README: all listed values are machine-learned estimates of what the stated method would give and should not be cited as calculations or measurements. Some random noise has been added.

For the W (110)/TiC (001) (rock salt type) junction incorporating 13.1 atoms/nm² of sulfur (remark: not checked against measurements), we find the ML-predicted r2SCAN meta-GGA relaxed film-substrate work of separation to be about 1.2 J/m^2.
What does ML-predicted HSE06 hybrid DFT give for the interstitial trapping energy (energy before capture minus energy after, neutral charge states throughout) of the Ti_i defect attached to a monovacancy with one Sn substituted in its first shell in Ge? about 2.3 eV.
[ML-predicted r2SCAN meta-GGA] The work of adhesion (energy per area to part the interface into relaxed surfaces, leaving the impurity where the energy is lower) for Sb (0001) on TaN (101̄1) (ε-TaN structure) with sulfur at 2.14 monolayer coverage where the two meet (remark: not checked against measurements) is 0.14 J/m^2.
In the case of a nearest-neighbor As_La–V_Al pair in rhombohedral perovskite lanthanum aluminium oxide, the E_b (neutral pair from neutral constituents, positive if bound) from ML-predicted HSE06 hybrid DFT is about 5.0 eV.
Note that the ML-predicted r2SCAN meta-GGA segregation energy (best interface site versus semiconductor bulk, negative values favour pile-up) for the indium-on-Ge substitution at the plane of contact between Ni₃Sn₄ and Ge (110) (remark: an idealized interface) is about -0.59 eV.
Entry for the Sb (0001)/La₂O₃ (0001) (A-type sesquioxide type) junction incorporating an amount of carbon equivalent to 1.29 ML (remark: this method failed a lab check: a work of adhesion's change between two substrates): ML-predicted r2SCAN+rVV10 relaxed interfacial work of separation = 0.43 J/m^2.
Here the segregation energy (minimum dopant energy over interface sites minus its energy within the semiconductor) for a single aluminum atom replacing Si placed at the Cd (hcp)-on-Si (110) interface (remark: an idealized interface) is given by ML-predicted r2SCAN meta-GGA as -0.7 eV.
We report the ML-predicted HSE06 hybrid DFT binding energy of the complex (neutral pair from neutral constituents, positive if bound) for a defect pair of O-site Te and O-site S (Te_O–S_O) in wurtzite ZnO as -0.6 eV.
Using ML-predicted HSE06 hybrid DFT, we find that the binding energy (positive if they attract) (between neutral defects) for the Te-Pt pair (Te_{O}–Pt_{Hf}) in HZO (Pc, an ordered alloy) is 2.15 eV.
Entry for Pt₃Sn (111)/Pd-terminated PdCoO₂ (0001) (delafossite type) with carbon at 6.7 atoms per nm² between film and substrate (remark: this method has passed no lab check, and failed one on pairs that react): ML-predicted r2SCAN+rVV10 relaxed film-substrate work of separation = about 3.40 J/m^2.
If you need the complex binding energy (neutral pair from neutral constituents, > 0 is attractive) for a Sb-on-C substitution next to an interstitial Ti atom in zinc-blende SiC, ML-predicted HSE06 hybrid DFT gives about 0.3 eV.
Based on ML-predicted HSE06 hybrid DFT, the binding energy E$_{b}$ for neutral defects (energy cost of separating the pair) for a substitutional Na atom next to a Li interstitial in diamond cubic Si is estimated at 1.77 eV.
